Formula; Method; Remark; Work of separation [J/m²]
hexagonal cadmium selenide (10-10)/hexagonal ruthenium(0001) stack; ML-r²SCAN+rVV10; this method failed a lab check; 1.89
rhombohedral bismuth telluride (0001)/cubic indium phosphide (111)A stack, lattice match 2; ML-r²SCAN+rVV10; this method failed a lab check; 0.41
Fm-3m RbF(100) on P63/mmc Ti3AlC2(0001); ML-r²SCAN+rVV10; this method failed a lab check; 1.22
P-3m1 Sb2Te(0001) on P-3m1 TiSe2(0001); ML-r²SCAN+rVV10; this method failed a lab check; 0.36
orthorhombic scandium monogermanide (001)/monoclinic lanthanum oxyorthosilicate (010) stack; ML-r²SCAN+rVV10; this method failed a lab check; 1.10
cubic titanium nitride (100)/cubic ceria(110) stack; ML-r²SCAN+rVV10; this method failed a lab check; 1.83
Fm-3m Pd(111) on R-3 CaSnO3(0001); ML-r²SCAN+rVV10; this method failed a lab check; 0.83
Pmn21 Ag3PSe4(010) on P42/mnm GeO2(100); ML-r²SCAN+rVV10; this method failed a lab check; 0.32